Machine-learning estimates for real and hypothetical materials (not calculations).

compound, symmetry, method, mean phonon frequency [cm-1]
ZrNCl, R-3m, ML-r²SCAN+rVV10, 320
Mg2Ni7F18, P-1, ML-r²SCAN+U, 298
AsInSe, C2/m, ML-r²SCAN+rVV10, 137
W3TeSe5, R3m, ML-r²SCAN+rVV10, 182
Nb5Al2C3, No. 166, ML-r2SCAN, 337
AlInSe2, No. 15, ML-r²SCAN+rVV10, 156
lanthanum aluminate, No. 11, ML-r2SCAN, 377
C5H5ClPtNb2O3, C2/c, ML-r²SCAN+rVV10, 835
Sr3Al2Ge2, No. 71, ML-r2SCAN, 149
Ti3RuO8, No. 47, ML-r2SCAN, 383
BaGaAs, Pnma, ML-r²SCAN+rVV10, 120
Ca2Ni7F18, No. 2, ML-r²SCAN+U, 280
MgSn24S53, No. 8, ML-r²SCAN+rVV10, 207
BaGeS3, No. 62, ML-r2SCAN, 192
Sn2CaIrO6, No. 14, ML-r2SCAN, 334
Lu2VS4, No. 8, ML-r2SCAN, 202
SmAgUO5, No. 61, ML-r2SCAN, 285
MgMn6Cd2O24, No. 147, ML-r²SCAN+U+rVV10, 417
LaNd7Te12, No. 11, ML-r2SCAN, 96
SrYAuTeSe2, No. 63, ML-r²SCAN+rVV10, 109
β-hafnium nitride chloride, -, ML-r²SCAN+rVV10, 314
Hf5NbS8, No. 6, ML-r2SCAN, 217
B2O3, P-4, ML-r2SCAN, 732
La2ScTaO7, No. 74, ML-r2SCAN, 320